Estimated by a model fitted to DFT

Q: What does ML-estimated r2SCAN+rVV10 give for the Nb2AlC(0001)/Pt2Si3(0001) interface?
A: The work of separation is 4.4 J/m².

Q: What does ML-estimated r2SCAN+rVV10 give for I41/a SrZnF4(001) on I41/amd TiO2(112)?
A: The work of separation is 1.5 J/m².

Q: What does ML-estimated r2SCAN+rVV10 give for P4/nmm Ta2Se(001) on Fd-3m Ti2C(110)?
A: The work of separation is 1.8 J/m².

Task: estimate the ML-estimated r2SCAN+rVV10 result for the LuMg(110)/ScB2(11-20) interface.
Answer: work of separation 4 J/m²

Task: estimate the ML-estimated r2SCAN+rVV10 result for the Na(111)/K2S(111) interface (remark: this method failed a lab check: work of separation).
Answer: work of separation 0.3 J/m²

Q: What does ML-estimated r2SCAN+rVV10 give for the YCu5(0001)/ZrS(001) interface?
A: The work of separation is 1.6 J/m².

Task: estimate the ML-estimated r2SCAN+rVV10 result for the Ru2Si(001)/HfN(100) interface.
Answer: work of separation 3.4 J/m²

Q: What does ML-estimated r2SCAN+rVV10 give for the NbB2(0001)/PdTe2(0001) interface?
A: The work of separation is 2.8 J/m².

Task: estimate the ML-estimated r2SCAN+rVV10 result for the SrSn(010)/NiGe(001) interface.
Answer: work of separation 1.5 J/m²

Task: estimate the ML-estimated r2SCAN+rVV10 result for the KCl(100)/GaP(100) interface.
Answer: work of separation 0.3 J/m²

Task: estimate the ML-estimated r2SCAN+rVV10 result for C2/c Ta6S(100) on P-3m1 Ti2O(0001).
Answer: work of separation 4.1 J/m²

Task: estimate the ML-estimated r2SCAN+rVV10 result for Be(0001) bonded to YVO4(110) (remark: this method failed a lab check: a work of adhesion's change between two substrates).
Answer: work of separation 1 J/m²

Q: What does ML-estimated r2SCAN+rVV10 give for the LiH(100)/BaZnOS(010) interface?
A: The work of separation is 0.3 J/m².

Q: What does ML-estimated r2SCAN+rVV10 give for the NaBr(100)/Al4CO4(010) interface?
A: The work of separation is 0.5 J/m².

Q: What does ML-estimated r2SCAN+rVV10 give for the TaIr3(100)/BiSe2(100) interface (remark: this method failed a lab check: work of separation)?
A: The work of separation is 3.2 J/m².

Q: What does ML-estimated r2SCAN+rVV10 give for the LiRhO2(0001)/Cs2Se3(110) interface?
A: The work of separation is 0.5 J/m².

Q: What does ML-estimated r2SCAN+rVV10 give for the NbPd3(101)/Hf(0001) interface?
A: The work of separation is 4.4 J/m².

Task: estimate the ML-estimated r2SCAN+rVV10 result for Ce(001) on TiAl-ended Ti3AlN(001) (antiperovskite structure) (remark: this method has passed no lab check, and failed one on pairs that react).
Answer: work of separation 2.4 J/m²

Task: estimate the ML-estimated r2SCAN+rVV10 result for the ScTaO4(010)/BaSi2O5(100) interface.
Answer: work of separation 0.8 J/m²

Task: estimate the ML-estimated r2SCAN+rVV10 result for the AgGaSe2(101)/ZnCl2(010) interface.
Answer: work of separation 0.5 J/m²

Task: estimate the ML-estimated r2SCAN+rVV10 result for the Sr3V2O8(0001)/RbF(100) interface.
Answer: work of separation 0.6 J/m²

Q: What does ML-estimated r2SCAN+rVV10 give for P6422 TaSi2(10-11) on P-3m1 Ta2C(10-10)?
A: The work of separation is 5.2 J/m².

Task: estimate the ML-estimated r2SCAN+rVV10 result for Pna21 BeSiN2(010) on P42/nmc HfO2(100).
Answer: work of separation 2 J/m²

Task: estimate the ML-estimated r2SCAN+rVV10 result for the tetragonal YSi2(101)/WSi2(001) interface.
Answer: work of separation 2.6 J/m²

Task: estimate the ML-estimated r2SCAN+rVV10 result for the cubic NbN(100)/MgF2(100) interface (remark: this method failed a lab check: work of separation).
Answer: work of separation 1 J/m²

Task: estimate the ML-estimated r2SCAN+rVV10 result for the Ni2Ge(101)/Ta2N(11-2-1) interface.
Answer: work of separation 4 J/m²

Task: estimate the ML-estimated r2SCAN+rVV10 result for Al(001) on SrMoO4(001) (scheelite structure) (remark: this method failed a lab check: a work of adhesion's change between two substrates).
Answer: work of separation 0.6 J/m²

Q: What does ML-estimated r2SCAN+rVV10 give for the TaNi3(001)/Ni3B(010) interface?
A: The work of separation is 5.3 J/m².

Q: What does ML-estimated r2SCAN+rVV10 give for the Nb5N6(10-10)/NiSb(10-10) interface?
A: The work of separation is 1.8 J/m².

Task: estimate the ML-estimated r2SCAN+rVV10 result for Fe(110) bonded to CaZrO3(001) (remark: this method failed a lab check: a work of adhesion's change between two substrates).
Answer: work of separation 1.7 J/m²

Q: What does ML-estimated r2SCAN+rVV10 give for the In(110)/SrF2(110) interface (remark: this method failed a lab check: work of separation)?
A: The work of separation is 0.3 J/m².

Q: What does ML-estimated r2SCAN+rVV10 give for the K2PtS2(001)/KCl(100) interface?
A: The work of separation is 0.3 J/m².